Output of a DFT surrogate for real and hypothetical materials (not simulated directly).

At the ML model of a dielectric-dependent hybrid + SOC level, the β-Al1.5In0.25Ga0.25O3/β-Al0.25In0.5Ga1.25O3 interface on a (010) β-Al0.5In0.5GaO3 substrate (remark: this method failed a lab check) shows a conduction band step from β-Al1.5In0.25Ga0.25O3 to β-Al0.25In0.5Ga1.25O3 of -1.12 eV. According to an ML model of a dielectric-dependent hybrid + SOC, the β-Al1.25In0.5Ga0.25O3/β-Al0.5In0.25Ga1.25O3 interface on a (001) β-Al0.75Ga1.25O3 substrate (remark: this method failed a lab check) has a conduction band step from β-Al1.25In0.5Ga0.25O3 to β-Al0.5In0.25Ga1.25O3 of -0.21 eV. At the ML model of a dielectric-dependent hybrid + SOC level, the SrZr0.5Hf0.5O3/CaHf0.5Sn0.5O3 interface on a (001) SrHfO3 substrate (remark: this method failed a lab check) shows a conduction band step from SrZr0.5Hf0.5O3 to CaHf0.5Sn0.5O3 of 0.22 eV. At the ML model of a dielectric-dependent hybrid + SOC level, the K0.5Ag0.5TaO3/LaScO3 interface on a (001) SrHf0.5Ti0.5O3 substrate (remark: this method failed a lab check) shows a conduction band step from K0.5Ag0.5TaO3 to LaScO3 of 2.47 eV. At the ML model of a dielectric-dependent hybrid + SOC level, the KTaO3/SrZr0.5Sn0.5O3 interface on a (001) K0.5Ag0.5TaO3 substrate (remark: this method failed a lab check) shows a conduction band step from KTaO3 to SrZr0.5Sn0.5O3 of 2.71 eV. According to an ML model of a dielectric-dependent hybrid + SOC, the NaNbO3/PbZr0.25Ge0.75O3 interface on a (001) BaGeO3 substrate (remark: this method failed a lab check) has a conduction band step from NaNbO3 to PbZr0.25Ge0.75O3 of 0.61 eV. According to an ML model of a dielectric-dependent hybrid + SOC, the Ca0.5Pb0.5SnO3/BiGaO3 interface on a (001) Ba0.5Pb0.5TiO3 substrate (remark: this method failed a lab check) has a conduction band step from Ca0.5Pb0.5SnO3 to BiGaO3 of -0.10 eV. At the ML model of a dielectric-dependent hybrid + SOC level, the β-(Al0.75In0.25)2O3/β-AlIn0.25Ga0.75O3 interface on a (010) β-AlGaO3 substrate (remark: this method failed a lab check) shows a conduction band step from β-Al1.5In0.5O3 to β-AlIn0.25Ga0.75O3 of -0.16 eV. According to an ML model of a dielectric-dependent hybrid + SOC, the La0.5Bi0.5InO3/La0.5Y0.5Al0.25Sc0.75O3 interface on a (001) SrZrO3 substrate (remark: this method failed a lab check) has a conduction band step from La0.5Bi0.5InO3 to La0.5Y0.5Al0.25Sc0.75O3 of 1.52 eV. According to an ML model of a dielectric-dependent hybrid + SOC, the BaTi0.75Ge0.25O3/NaSbO3 interface on a (001) SrZrO3 substrate (remark: this method failed a lab check) has a conduction band step from BaTi0.75Ge0.25O3 to NaSbO3 of -1.27 eV. At the ML model of a dielectric-dependent hybrid + SOC level, the β-Al0.25In0.25Ga1.5O3/β-Al0.5In0.5GaO3 interface on a (−201) β-Al1.5Ga0.5O3 substrate (remark: this method failed a lab check) shows a conduction band step from β-Al0.25In0.25Ga1.5O3 to β-Al0.5In0.5GaO3 of -0.06 eV. At the ML model of a dielectric-dependent hybrid + SOC level, β-Al1.5In0.25Ga0.25O3/β-Al1.25In0.25Ga0.5O3 on β-Al0.25In0.25Ga1.5O3(010) (remark: this method failed a lab check) shows a conduction band step from β-Al1.5In0.25Ga0.25O3 to β-Al1.25In0.25Ga0.5O3 of -0.22 eV. At the ML model of a dielectric-dependent hybrid + SOC level, β-Sc2O3/β-Al0.5In0.25Ga1.25O3 on β-Al1.25In0.25Ga0.5O3(010) (remark: this method failed a lab check) shows a conduction band step from β-Sc2O3 to β-Al0.5In0.25Ga1.25O3 of -1.10 eV. According to an ML model of a dielectric-dependent hybrid + SOC, the LaScO3/LaGaO3 interface on a (001) PbHf0.75Ti0.25O3 substrate (remark: this method failed a lab check) has a conduction band step from LaScO3 to LaGaO3 of -0.82 eV. According to an ML model of a dielectric-dependent hybrid + SOC, the KTa0.25Nb0.75O3/SrTiO3 interface on a (001) CaZrO3 substrate (remark: this method failed a lab check) has a conduction band step from KTa0.25Nb0.75O3 to SrTiO3 of 0.54 eV. According to an ML model of a dielectric-dependent hybrid + SOC, the β-(Al0.375Ga0.625)2O3/β-Al1.5In0.25Ga0.25O3 interface on a (010) β-Al1.5In0.25Ga0.25O3 substrate (remark: this method failed a lab check) has a conduction band step from β-Al0.75Ga1.25O3 to β-Al1.5In0.25Ga0.25O3 of 0.16 eV. At the ML model of a dielectric-dependent hybrid + SOC level, the Sr0.5Pb0.5TiO3/SrTi0.25Ge0.75O3 interface on a (001) La0.5Y0.5Ga0.25Sc0.75O3 substrate (remark: this method failed a lab check) shows a conduction band step from Sr0.5Pb0.5TiO3 to SrTi0.25Ge0.75O3 of 0.44 eV. At the ML model of a dielectric-dependent hybrid + SOC level, the β-Al0.5In0.25Ga1.25O3/β-AlIn0.5Ga0.5O3 interface on a (−201) β-Ga2O3 substrate (remark: this method failed a lab check) shows a conduction band step from β-Al0.5In0.25Ga1.25O3 to β-AlIn0.5Ga0.5O3 of 0.03 eV. At the ML model of a dielectric-dependent hybrid + SOC level, the LaScO3/Ba0.5Pb0.5HfO3 interface on a (001) Na0.5Ag0.5Ta0.5Nb0.5O3 substrate (remark: this method failed a lab check) shows a conduction band step from LaScO3 to Ba0.5Pb0.5HfO3 of -1.93 eV. At the ML model of a dielectric-dependent hybrid + SOC level, the β-Al0.75In0.5Ga0.75O3/β-(In0.25Ga0.75)2O3 interface on a (−201) β-Al0.5In0.25Ga1.25O3 substrate (remark: this method failed a lab check) shows a conduction band step from β-Al0.75In0.5Ga0.75O3 to β-In0.5Ga1.5O3 of -0.36 eV. According to an ML model of a dielectric-dependent hybrid + SOC, the β-(Al0.625Ga0.375)2O3/β-(Al0.75In0.25)2O3 interface on a (001) β-In0.25Ga1.75O3 substrate (remark: this method failed a lab check) has a conduction band step from β-Al1.25Ga0.75O3 to β-Al1.5In0.5O3 of -0.18 eV. According to an ML model of a dielectric-dependent hybrid + SOC, the β-(In0.25Ga0.75)2O3/β-Al0.5In0.25Ga1.25O3 interface on a (001) β-Al1.25In0.5Ga0.25O3 substrate (remark: this method failed a lab check) has a conduction band step from β-In0.5Ga1.5O3 to β-Al0.5In0.25Ga1.25O3 of 0.52 eV. At the ML model of a dielectric-dependent hybrid + SOC level, the β-AlGaO3/β-(Al0.75In0.25)2O3 interface on a (010) β-Ga2O3 substrate (remark: this method failed a lab check) shows a conduction band step from β-AlGaO3 to β-Al1.5In0.5O3 of -0.29 eV. According to an ML model of a dielectric-dependent hybrid + SOC, the β-Al1.25In0.25Ga0.5O3/β-Al0.75In0.5Ga0.75O3 interface on a (001) β-AlIn0.5Ga0.5O3 substrate (remark: this method failed a lab check) has a conduction band step from β-Al1.25In0.25Ga0.5O3 to β-Al0.75In0.5Ga0.75O3 of -0.55 eV.